Machine-learning estimates for real and hypothetical materials (not simulated directly).

At the ML-r2SCAN meta-GGA level, Bi2MnLa [P6_3/mmc, hexagonal] shows an E_f of -0.63 eV atom⁻¹.
According to ML-GGA-PBEsol, LiSiAg2IrPb2 [P-42m] has an E_f of -0.12 eV atom⁻¹.
According to ML-r2SCAN meta-GGA, Sc2YGaC [P4/mmm] has an E_f of -0.70 eV atom⁻¹.
At the ML-r2SCAN meta-GGA level, PrAl2InAg4Au10 [P4/mmm] shows an E_f of -0.30 eV atom⁻¹.